Within ML-r2SCAN with HSE06 band edges, Fe3Ga on AlN(000-1) (remark: this method failed a lab check) is found to have an electron barrier of 2.77 eV.
Within ML-r2SCAN+rVV10, monolayer antimonene on CuZn(110) is found to have a unrelaxed work of separation of 0.89 J/m².
Within ML-DFT-r2SCAN, hexagonal HoInIrPt(21-31) surface [No. 189] is found to have an adsorption energy of H2O by r2SCAN of -0.83 eV.
Within ML-r2SCAN+rVV10 on a learned potential's paths, F vacancy hopping in rhombohedral MgPdF6 [No. 148] (ion charge: 1, path: the easiest) is found to have a migration barrier of 1.00 eV.
Within ML-DFT-r2SCAN, a single Ag ↔ Ge site swap in cubic Ge3Ag [No. 223] (charge: 0) is found to have an energy to exchange two nearby atoms of 0.76 eV.
Within ML-DFT-r2SCAN, tetragonal Mg16Sn8Ge8SbP31 [No. 115] is found to have an estimated band gap of 1.20 eV.
Within ML-DFT-r2SCAN, triclinic Ca5ZrSi4Ge3O24 [No. 2] is found to have an electron effective mass of 5.4 electron masses.
Within ML-DFT-r2SCAN, tetragonal Y2CoNi8 [No. 123] is found to have a bulk modulus of 146 GPa.
Within ML-DFT-r2SCAN, orthorhombic CeAuGa2(021) surface [No. 63] is found to have a surface energy of 1.12 J/m².
Within ML-DFT-r2SCAN, amorphous Al29.9Si8.4O61.7 (remark: a learned potential made the glass) is found to have an estimated gap with tail states of 4.30 eV.
Within an ML model of a dielectric-dependent hybrid + spin-orbit coupling, the NaNbO3/Ca0.5Pb0.5Hf0.25Ge0.75O3 interface (substrate: LaGa0.25In0.75O3(001)) (remark: this method failed a lab check) is found to have an electron barrier from the first layer into the second of 1.06 eV.
Within ML-HSE06 + spin-orbit coupling, the In0.8125Al0.1875P/In0.0625Al0.9375As interface (substrate: In0.75Al0.25As(001)) (remark: this method failed a lab check) is found to have an electron barrier from the first layer into the second of 0.15 eV.
Mo(111)/single-layer PdSe2 was studied in ML-r2SCAN+rVV10, where its unrelaxed work of separation equals 5.21 J/m².
hexagonal Ti6CrGa2 [No. 189] was studied in ML-DFT-r2SCAN, where its formation energy equals -0.24 eV per atom.
Within ML-r2SCAN+rVV10, cubic InSb(100) on top of cubic Ge(111) (remark: this method failed a lab check) is found to have a work of separation of 1.46 J/m².
amorphous iron-cobalt-tantalum-tungsten (66 at.% Fe, 16 at.% Co, 11 at.% Ta and 7 at.% W) was studied in ML-DFT-r2SCAN (remark: a learned potential made the glass; the modulus is about 15% above a fully relaxed glass's), where its Young's modulus equals 160 GPa.